These calculated values have been blurred a little, so none is exact

We ran approximate HSE06 on the nearest-neighbour configuration of O at a site normally held by N and substitutional Si on the B site in bulk hexagonal BN and found that its charge-neutral pair binding energy is 2.59 eV. We ran approximate HSE06 on one H atom in an interstitial position paired with a vacancy on the Ti sublattice at nearest-neighbour distance in rutile TiO2 (remark: sensitive to the host's soft mode; the host may rearrange around v_Ti–H_i(0); the host may rearrange around v_Ti(0)) and found that its binding energy (positive if they attract) (between neutral defects) is 2.3 eV.